MgNi21Bi6P7Pd4 [No. 166]
functional: ML-r2SCAN
Drude plasma energy ħΩ_p: 2.95 eV

SrCa2Cu2Si2 [No. 166]
functional: ML-r2SCAN
Drude plasma energy ħΩ_p: 2.41 eV

YAu2Ag5 [Immm]
functional: ML-r2SCAN
Drude plasma energy ħΩ_p: 5.33 eV

Ba2InIr4Ge3 [P-4m2]
functional: ML-r2SCAN
Drude plasma energy ħΩ_p: 3.58 eV